PtIn4 (I-43m) | ML-r²SCAN | G-modulus 23 GPa
Cs2MgCuNi2F12 (Cm) | ML-r²SCAN+U | G-modulus 30 GPa